Estimates for ideal, clean interfaces

Calculations on TaB<sub>2</sub>(10-11) (P6/mmm) deposited on HoHg(110) (Pm-3m) with ML-predicted r2SCAN+rVV10 yield a work of separation of 2.51 J/m². With ML-predicted r2SCAN+rVV10, we obtain for P-3m1 SiTe2(0001) on Pnnm CuSe2(101) a work of separation of 0.29 J/m². With ML-predicted r2SCAN+rVV10, we obtain for the Rh(001)/Mo-terminated A15-type Mo<sub>3</sub>Si(001) interface (remark: this method has passed no lab check, and failed one on pairs that react) a work of separation of 5.42 J/m². With ML-predicted r2SCAN+rVV10, we obtain for Cs<sub>2</sub>S<sub>3</sub>(010) (Cmc2<sub>1</sub>) deposited on La<sub>2</sub>O<sub>2</sub>S(01-11) (P-3m1) a work of separation of 0.35 J/m². With ML-predicted r2SCAN+rVV10, we obtain for Fm-3m RbF(100) on Pmn21 Te2SO7(010) a work of separation of 0.13 J/m². Calculations on Cu(110) (Fm-3m) deposited on Mo<sub>2</sub>C(010) (Pbcn) with ML-predicted r2SCAN+rVV10 yield a work of separation of 3.55 J/m². With ML-predicted r2SCAN+rVV10, we obtain for Fd-3m YNi2(111) on Fm-3m YSb(100) a work of separation of 1.93 J/m². With ML-predicted r2SCAN+rVV10, we obtain for R-3m NaYS2(0001) on I4/mmm Tb2O2Te(101) a work of separation of 1.16 J/m². With ML-predicted r2SCAN+rVV10, we obtain for CuSe<sub>2</sub>(101) (Pnnm) deposited on PdS(101) (P4<sub>2</sub>/m) (remark: this method failed a lab check: work of separation) a work of separation of 0.75 J/m². With ML-predicted r2SCAN+rVV10, we obtain for Cr<sub>3</sub>C(001) (Pnma) deposited on CoPt(101) (P4/mmm) a work of separation of 5.01 J/m². With ML-predicted r2SCAN+rVV10, we obtain for CuI(10-10) (P6<sub>3</sub>mc) deposited on SrMoO<sub>4</sub>(101) (I4<sub>1</sub>/a) a work of separation of 0.22 J/m². Calculations on Ti(0001) (P6<sub>3</sub>/mmc) deposited on BaTiO<sub>3</sub>(100) (P4mm) with ML-predicted r2SCAN+rVV10 (remark: this method failed a lab check: work of separation) yield a work of separation of 3.39 J/m². Calculations on TmAu(100) (Pm-3m) deposited on SrSn(010) (Cmcm) with ML-predicted r2SCAN+rVV10 yield a work of separation of 1.51 J/m². Calculations on TbHg(111) (Pm-3m) deposited on Cu<sub>2</sub>CdSnTe<sub>4</sub>(001) (I-42m) with ML-predicted r2SCAN+rVV10 (remark: this method failed a lab check: work of separation) yield a work of separation of 2.25 J/m². With ML-predicted r2SCAN+rVV10, we obtain for the Ca(111)/rhombohedral trifluoride-type AlF<sub>3</sub>(10−10) interface (remark: this method failed a lab check: a work of adhesion's change between two substrates) a work of separation of 1.76 J/m². With ML-predicted r2SCAN+rVV10, we obtain for P63/mmc Hf(10-10) on P63/mmc La(0001) a work of separation of 2.63 J/m². With ML-predicted r2SCAN+rVV10, we obtain for Hf<sub>3</sub>Ge<sub>2</sub>(100) (P4/mbm) deposited on Ta<sub>2</sub>N(10-10) (P-31m) a work of separation of 4.63 J/m². With ML-predicted r2SCAN+rVV10, we obtain for Fm-3m Rh(100) on F-43m GaSb(100) (remark: this method failed a lab check: work of separation) a work of separation of 3.28 J/m². Calculations on Pm-3m HoRh(111) on Pm-3m NbIr3(111) with ML-predicted r2SCAN+rVV10 yield a work of separation of 3.97 J/m². With ML-predicted r2SCAN+rVV10, we obtain for Tm(0001) (P6<sub>3</sub>/mmc) deposited on MoO<sub>3</sub>(100) (Pnma) (remark: this method failed a lab check: work of separation) a work of separation of 5.02 J/m². With ML-predicted r2SCAN+rVV10, we obtain for V<sub>3</sub>Sb(110) (Pm-3n) deposited on PbBr<sub>2</sub>(100) (Pnma) (remark: this method failed a lab check: work of separation) a work of separation of 1.8 J/m². With ML-predicted r2SCAN+rVV10, we obtain for NaF(100) (Fm-3m) deposited on SrCO<sub>3</sub>(101) (Pnma) a work of separation of 0.33 J/m². With ML-predicted r2SCAN+rVV10, we obtain for Ni(111) (Fm-3m) deposited on Ba<sub>2</sub>BiSbO<sub>6</sub>(11-20) (R-3) (remark: this method failed a lab check: work of separation) a work of separation of 1.7 J/m². Calculations on BaSi<sub>2</sub>O<sub>5</sub>(100) (Pnma) deposited on Na<sub>2</sub>O(111) (Fm-3m) with ML-predicted r2SCAN+rVV10 yield a work of separation of 0.59 J/m².